glassy Sb<sub>7</sub>Si<sub>13</sub>Te<sub>80</sub> | ML-r2SCAN with HSE06's shift (remark: a learned potential made the glass; this method failed a lab check) | estimated E<sub>Tauc</sub> 0.72 eV
amorphous La39Ti36Ba25 oxide | ML-r2SCAN with HSE06's shift (remark: a learned potential made the glass; this method failed a lab check) | estimated E<sub>Tauc</sub> 4.75 eV
glassy Ge<sub>26</sub>S<sub>42</sub>Sb<sub>6</sub>Te<sub>26</sub> | ML-r2SCAN with HSE06's shift (remark: a learned potential made the glass; this method failed a lab check) | estimated E<sub>Tauc</sub> 1.13 eV
glassy Zr<sub>0.62</sub>Mg<sub>0.27</sub>Sr<sub>0.11</sub>O<sub>1.62</sub> | ML-r2SCAN with HSE06's shift (remark: a learned potential made the glass; this method failed a lab check) | estimated E<sub>Tauc</sub> 5.29 eV
glassy Ta<sub>0.51</sub>Ca<sub>0.28</sub>B<sub>0.21</sub>O<sub>1.87</sub> | ML-r2SCAN with HSE06's shift (remark: a learned potential made the glass; this method failed a lab check) | estimated E<sub>Tauc</sub> 4.98 eV
amorphous Co78Zr22 oxide | ML-r2SCAN with HSE06's shift (remark: a learned potential made the glass; this method failed a lab check) | estimated E<sub>Tauc</sub> 3.90 eV
glassy P<sub>0.51</sub>B<sub>0.37</sub>Si<sub>0.08</sub>Ge<sub>0.04</sub>O<sub>2.07</sub> | ML-r2SCAN with HSE06's shift (remark: a learned potential made the glass; this method failed a lab check) | estimated E<sub>Tauc</sub> 6.74 eV
glassy Si<sub>0.57</sub>Y<sub>0.3</sub>Mg<sub>0.13</sub>O<sub>x</sub>N<sub>y</sub> (N/(N+O) = 0.41) | ML-r2SCAN with HSE06's shift (remark: a learned potential made the glass; this method failed a lab check) | estimated E<sub>Tauc</sub> 4.66 eV